Estimated by a model fitted to DFT

Formula; Method; Remark; Work of separation per unit area [J/m2]
hexagonal Si3N4 (11-20)/TiNiSn (110) junction; ML-r2SCAN+rVV10; -; 2.52
Fm-3m Th(100) on I-42d SiO2(100); ML-r2SCAN+rVV10; this method failed a lab check: work of separation; 2.65
B13C2 (01-15)/ScAl3 (100) junction; ML-r2SCAN+rVV10; -; 3.32
ZrGe (010)/InTe (100) junction; ML-r2SCAN+rVV10; -; 1.37